{"compound": "Pd2InTe3", "space_group": "P-3m1, no. 164", "method": "ML-r²SCAN+rVV10", "bulk modulus [GPa]": 58}
{"compound": "Zr4NiMg", "space_group": "I422, no. 97", "method": "ML-r2SCAN", "bulk modulus [GPa]": 95}
{"compound": "Fe3Ga3Si2", "space_group": "Pnna", "method": "ML-r2SCAN", "bulk modulus [GPa]": 129}
{"compound": "Mo4In2CN", "space_group": "P-3m1, no. 164", "method": "ML-r2SCAN", "bulk modulus [GPa]": 190}
{"compound": "Cu5PbP", "space_group": "P4/mmm", "method": "ML-r2SCAN", "bulk modulus [GPa]": 111}
{"compound": "SbAs (antimony arsenide)", "space_group": "R-3m, no. 166", "method": "ML-r2SCAN", "bulk modulus [GPa]": 29.4}
{"compound": "CuGa4As3Te2", "space_group": "I-4m2, no. 119", "method": "ML-r2SCAN", "bulk modulus [GPa]": 64}
{"compound": "CaMgO2 (calcium magnesium oxide)", "space_group": "R-3m, no. 166", "method": "ML-r2SCAN", "bulk modulus [GPa]": 136}
{"compound": "Y4SnSb2Te", "space_group": "C2/m, no. 12", "method": "ML-r²SCAN+rVV10", "bulk modulus [GPa]": 63}
{"compound": "Hf5NbO8", "space_group": "Pm, no. 6", "method": "ML-r2SCAN", "bulk modulus [GPa]": 201}
{"compound": "Ca6Ge2NS", "space_group": "P21/c, no. 14", "method": "ML-r²SCAN+rVV10", "bulk modulus [GPa]": 50.5}
{"compound": "Ti2Ta2C5", "space_group": "C2/m, no. 12", "method": "ML-r2SCAN", "bulk modulus [GPa]": 277}
{"compound": "YWIr2", "space_group": "Fm-3m, no. 225", "method": "ML-r2SCAN", "bulk modulus [GPa]": 212}
{"compound": "Sc2Mg2CuAuZn2", "space_group": "P-4m2", "method": "ML-r2SCAN", "bulk modulus [GPa]": 85}
{"compound": "Pb2RuOS3", "space_group": "Immm, no. 71", "method": "ML-r2SCAN", "bulk modulus [GPa]": 80}
{"compound": "HfMn3Rh4", "space_group": "Fmm2, no. 42", "method": "ML-r2SCAN", "bulk modulus [GPa]": 175}
{"compound": "SrY2IrO6", "space_group": "P21/c, no. 14", "method": "ML-r2SCAN", "bulk modulus [GPa]": 138}
{"compound": "Sn2O(PO4)", "space_group": "C2/c", "method": "ML-r²SCAN+U", "bulk modulus [GPa]": 47.8}
{"compound": "Mg3As2O8", "space_group": "P4332", "method": "ML-r²SCAN+U", "bulk modulus [GPa]": 106}
{"compound": "LiMo6Se8", "space_group": "R-3, no. 148", "method": "ML-r2SCAN", "bulk modulus [GPa]": 50.0}
{"compound": "InO (indium monoxide)", "space_group": "P-3m1, no. 164", "method": "ML-r2SCAN", "bulk modulus [GPa]": 71}
{"compound": "CaFe4PH2", "space_group": "P4/nmm", "method": "ML-r2SCAN", "bulk modulus [GPa]": 95}
{"compound": "InHgSb3Se3S", "space_group": "R3m, no. 160", "method": "ML-r2SCAN", "bulk modulus [GPa]": 22.0}
{"compound": "PbSeCl", "space_group": "Immm, no. 71", "method": "ML-r2SCAN", "bulk modulus [GPa]": 29.1}